Approximate values from a learned model for materials that may not exist (not calculations)

With ML-r2SCAN, we obtain for Ir6PtB7 in P-6m2 a cohesive energy of 6.76 eV atom⁻¹.

Calculations on BaAs in Immm with ML-r2SCAN yield a cohesive energy of 3.62 eV atom⁻¹.

Calculations on Ti3Pt2Ga3 in Immm with ML-r2SCAN yield a cohesive energy of 4.90 eV atom⁻¹.

With ML-r²SCAN+rVV10, we obtain for C10H10N2O2Se in Cc a cohesive energy of 4.88 eV atom⁻¹.

With ML-r²SCAN+rVV10, we obtain for C9H8N2O6 in P-1 a cohesive energy of 4.99 eV atom⁻¹.

Calculations on ScZrN2 in R-3m with ML-r2SCAN yield a cohesive energy of 6.95 eV atom⁻¹.

Calculations on K2WO7 in I4/m with ML-r²SCAN+rVV10 yield a cohesive energy of 4.62 eV atom⁻¹.

With ML-r2SCAN, we obtain for SrBa3Ag in Cm a cohesive energy of 2.25 eV atom⁻¹.

Calculations on K3PbO in Pm-3m with ML-r²SCAN+rVV10 yield a cohesive energy of 2.58 eV atom⁻¹.

Calculations on BaRhSe3 in P2_12_12_1 with ML-r2SCAN yield a cohesive energy of 4.19 eV atom⁻¹.

Calculations on Ti4GaN2As in P-6m2 with ML-r2SCAN yield a cohesive energy of 5.60 eV atom⁻¹.

Calculations on Nb2O3S in P3m1 with ML-r²SCAN+rVV10 yield a cohesive energy of 6.52 eV atom⁻¹.